# Estimates from a network trained on simulations for real and hypothetical materials (not first-principles results)

At the ML-DFT-r2SCAN level, AgAu3Zn4 [R-3m] shows a shear modulus of 21.9 GPa.
At the ML-DFT-HSE06 level, Sb_Sn in Zn2SnSiP4 [#82] (remark: further charges may be stable) shows a transition level above valence band (+1/0) of 1.51 eV.
According to ML-DFT-r2SCAN, amorphous Y2O3-SiO2 (37.4 mol% SiO2, balance Y2O3) (remark: a learned potential made the glass) has a static dielectric constant of 15.3.
At the ML-r2SCAN+U level, CsPbMoF6 [#74] (remark: without LO-TO splitting) shows a highest zone-center phonon frequency of 527 cm-1.
At the ML-DFT-r2SCAN level, a (1 0 0)-oriented Si3In4 surface [#220] shows a surface energy of 0.61 J/m2.
At the ML-DFT-HSE06 level, FeTiB2O6 [#15] shows an estimated band gap of 2.18 eV.
At the ML-r2SCAN+rVV10 level, P63/mmc BaAgSb(10-12) on Fd-3m Ti2C(100) (remark: this method failed a lab check) shows a work of separation of 1.59 J/m².
At the ML-DFT-HSE06 level, Sr6HoGa(BO3)6 [P1] (remark: 4f levels left out) shows an estimated band gap of 6.26 eV.
At the ML-r2SCAN+rVV10 level, a (0 1 0)-oriented Nb2Au2Se3S5 surface [#2] shows a surface energy of 0.24 J/m2.
At the ML-r2SCAN+U+rVV10 level, V2O3(OH)2 [#12] shows a shear modulus of 38.6 GPa.
According to ML-DFT-r2SCAN, ZrB2 [C2/c] has a formation energy of -0.96 eV/atom.
According to ML-DFT-r2SCAN, a (1 0 0)-oriented Mg3HfZr2N6 surface [#12] (from the bulk band edges) has an ionization energy of 4.25 eV.